Task: estimate the ML-r²SCAN+rVV10 result for Be3Bi2P4 [P2_12_12, #18].
Answer: E_form -0.17 eV atom⁻¹

Q: What does ML-r²SCAN+rVV10 with HSE06 band edges give for 1L tungsten disulfide/nickel ditelluride (remark: this method failed a lab check)?
A: The E_c − E_F at the interface is 0.84 eV.

Task: estimate the ML-DFT-HSE06 result for Na8Cu3O7 [P21/c].
Answer: high-frequency relative permittivity 3.24

Q: What does ML-r²SCAN+rVV10 give for the ruthenium diboride-structured osmium diboride (210)–molybdenum(110) interface (remark: this method failed a lab check)?
A: The work of separation (WoS) is 4.52 J/m².

Task: estimate the ML-r²SCAN+rVV10 with HSE06 band edges result for P63/mmc Be(0001) on R-3m NaHoSe2(10-14) (remark: this method failed a lab check; 4f levels left out).
Answer: E_c − E_F at the interface 1.22 eV

Q: What does ML-HSE06+SOC give for an In0.1875Al0.8125As0.6875P0.3125/Al0.5Ga0.5Sb heterostructure (substrate: InAs(001)) (remark: this method failed a lab check)?
A: The VBO (first layer relative to the second layer) is -0.66 eV.

Q: What does ML-HSE06+SOC give for GaAs0.875Sb0.125/In0.75Ga0.25As on GaAs(001) (remark: this method failed a lab check)?
A: The VBO (first layer relative to the second layer) is -0.06 eV.

Task: estimate the ML-DFT-r2SCAN result for Zr2TaN3 [I4/mmm, #139].
Answer: resistivity ρ at 300 K 24.4 μΩ-cm

Q: What does ML-r²SCAN with HSE06's shift give for amorphous Y0.65Ta0.19Hf0.16Ox (remark: a learned potential made the glass; this method failed a lab check)?
A: The predicted Tauc gap is 5.13 eV.

Q: What does ML-r²SCAN with hybrid band edges give for a-Si0.8Al0.2N1.27/gallium nitride (remark: a learned potential made the glass; this method failed a lab check)?
A: The conduction-band offset ΔE_c (barrier for electrons) is 1.87 eV.

Q: What does ML-r²SCAN+rVV10 give for a C2/c Al2Ge2O7(110)/R-3m RbDyS2(10-11) junction (remark: this method failed a lab check)?
A: The work of interfacial separation is 0.70 J/m².

Q: What does ML-r²SCAN+rVV10 with HSE06 band edges give for the I4_1/amd zirconium silicate (100)/Pnma strontium zinc oxide (101) heterojunction?
A: The VBO (film relative to the substrate) is -1.33 eV.